ML estimates for materials that may not exist

amorphous Si73Sr27 oxynitride with 29% N / ML-r²SCAN (remark: a learned potential made the glass) / formation energy: -2.45 eV per atom
Be12Al6In5Co3O33 (space group Cmc21), neutral O vacancy, O-rich / ML-r²SCAN / formation energy: 4.70 eV
amorphous Si40Cr35Mg18Ta7 oxide / ML-r²SCAN (remark: a learned potential made the glass) / formation energy: -2.62 eV per atom
CoIn2/3C-SiC(110) metal-semiconductor junction / ML-r²SCAN / interface energy per unit area: 2.10 J/m^2
LaAl0.5Ga0.5O3–Ba0.5Sr0.5HfO3 heterointerface (substrate: K0.5Ag0.5TaO3(001)) / an ML model of a dielectric-dependent hybrid + SOC (remark: this method failed a lab check) / conduction band offset of Ba0.5Sr0.5HfO3 with respect to LaAl0.5Ga0.5O3: 0.03 eV
La2MoO6 (space group I41/acd) / ML-r²SCAN+U and HSE06 / electronic dielectric constant: 3.99
Sr5Fe4RuO15 (space group C2/m, no. 12) / ML-r²SCAN+U / compression modulus: 162 GPa
Ta3Ga8Si7C7N13 (space group P3m1), interstitial H / an ML model of the study of a defect (r²SCAN, against HSE06's band edges) (remark: further charges may be stable) / defect formation energy at mid-gap under the most favorable growth conditions: 1.20 eV
Sr0.5Ca0.5TiO3–KSbO3 heterointerface (substrate: SrTiO3(001)) / an ML model of a dielectric-dependent hybrid + SOC (remark: this method failed a lab check) / conduction band offset of KSbO3 with respect to Sr0.5Ca0.5TiO3: -2.76 eV
SrTi4(AsO4)6 (space group R-3) / ML-r²SCAN / r2SCAN high-frequency relative permittivity: 3.73
Ir3In/Al2O3 interface / ML-r²SCAN (remark: a learned potential made the glass) / unrelaxed interfacial separation energy per unit area: 0.94 J/m^2
Ga2Fe3Co3Ni2 (space group F-43m) / ML-r²SCAN / enthalpy of formation: -0.18 eV per atom
Sr2(SeO4)F2 (space group C2/c, no. 15) / ML-r²SCAN / hole mass: 4.8 m_0
amorphous 33.8Al2O3–56.1SiO2–10.1La2O3 (mol%) / an ML model of a learned potential / mass density: 3.17 g/cm3
Cd(0001) deposited on Pt-ended PtCoO2(0001) / ML-r²SCAN+rVV10 (remark: this method failed a lab check) / work of separation: 3.61 J/m^2
Au(110)/single-layer α-In2Se3 (tetrahedral In down) / ML-r²SCAN+rVV10 / unrelaxed separation energy per unit area: 0.63 J/m^2
Ag2PdCl4 (space group P4/ncc), (112) surface / ML-r²SCAN+rVV10 / surface energy γ: 0.35 J/m^2
Co2As2O5 (space group Pccn) / ML-r²SCAN+U / hole mass: 5.2 m_0
NbZn2 (space group P6222), Zn and Nb on each other's sites, charge: 0 / ML-r²SCAN / site-exchange energy for two neighboring atoms: 2.01 eV
K(110) deposited on B-ended ScB2(11−21) / ML-r²SCAN+rVV10 (remark: this method failed a lab check) / work of separation: 1.38 J/m^2
CoRh6Ga5 (space group Immm, no. 71) / ML-r²SCAN / Drude plasma frequency: 3.27 eV
Ti3Rh5/InP(100) metal-semiconductor junction / ML-r²SCAN with HSE06 band edges (remark: this method failed a lab check) / n-SBH: 0.38 eV
In3FeRhF5 (space group C2/m, no. 12) / ML-r²SCAN / predicted band gap Eg: 0.00 eV
Ca16Mg4Al9Ga3 (space group Cmm2, no. 35) / ML-r²SCAN / shear elastic modulus: 25.7 GPa
amorphous 83ZrO2–17La2O3 (mol%) / ML-r²SCAN (remark: a learned potential made the glass) / static relative permittivity: 24.4
Na3MnFe3Sn3S16Cl3 (space group Cc, no. 9) / ML-r²SCAN (remark: without LO-TO splitting) / ω_max(Γ): 443 cm^-1
MgGa2SiP4 (space group I-4, no. 82), Cd replacing Mg / ML-HSE06 (remark: further charges may be stable) / (0/1-) defect level above the top of the valence band: 2.46 eV
Im-3m Li(100) on P21/c Bi2O3(11-1) / ML-r²SCAN+rVV10 with HSE06 band edges (remark: this method failed a lab check) / n-SBH: 0.55 eV
AgCu7Ge8O8N8 (space group Cm, no. 8) / ML-r²SCAN (remark: without LO-TO splitting) / ω_max(Γ): 929 cm^-1
largely disordered La3Be/ZrO2 interface, with 2 interfacial O atoms per nm² / ML-r²SCAN (remark: a learned potential made the glass; this method failed a lab check) / eWF: 3.47 eV
Sr5Ge2P (space group I4/mcm, no. 140), pair of P_Ge and Ge_P antisite defects, charge: 0 / ML-r²SCAN / site-exchange energy for two neighboring atoms: 0.43 eV
K4SrSn4Se8 (space group C2, no. 5) / ML-r²SCAN+rVV10, quasi-harmonic to first order / mean linear thermal expansion coefficient at 300 K from r2SCAN: 21.5 ×10⁻⁶ K⁻¹